Surrogate-model predictions for real and hypothetical materials:

Within ML-r2SCAN, YAl2Pt2 (P-3m1) is found to have a resistivity ρ at 300 K of 11.4 uOhm cm.